Within ML-DFT-r2SCAN, ordered RuGa0.2Al0.8 in P4/mmm is found to have a unscreened plasma energy of free electrons of 7.32 eV.
Within ML-DFT-r2SCAN, Sr2Ca5La2Cu3 in P4/mmm is found to have a unscreened plasma energy of free electrons of 2.29 eV.
Within ML-DFT-r2SCAN, Zr16ScIn8Pt7 in P4/mmm is found to have a unscreened plasma energy of free electrons of 2.73 eV.
Within ML-DFT-r2SCAN, CaPd2In2 in I4/mmm is found to have a unscreened plasma energy of free electrons of 5.69 eV.
Ce2NiCuGe2 in P-6m2 was studied in ML-DFT-r2SCAN, where its unscreened plasma energy of free electrons equals 2.10 eV.
Within ML-DFT-r2SCAN, Ru3Sn in Pmmn is found to have a unscreened plasma energy of free electrons of 3.92 eV.
Within ML-DFT-r2SCAN, BaRh4In2 in I4/mmm is found to have a unscreened plasma energy of free electrons of 3.39 eV.
MnRuIrAl in F-43m was studied in ML-DFT-r2SCAN, where its unscreened plasma energy of free electrons equals 3.78 eV.
Within ML-DFT-r2SCAN, ScMg2In3 in Cmmm is found to have a unscreened plasma energy of free electrons of 5.20 eV.
Mg14ZnAl in P-6m2 was studied in ML-DFT-r2SCAN, where its unscreened plasma energy of free electrons equals 5.95 eV.
Within ML-DFT-r2SCAN, SrGaZn2In2 in P-3m1 is found to have a unscreened plasma energy of free electrons of 6.13 eV.
Ti2V2W3 in R-3m was studied in ML-DFT-r2SCAN, where its unscreened plasma energy of free electrons equals 4.59 eV.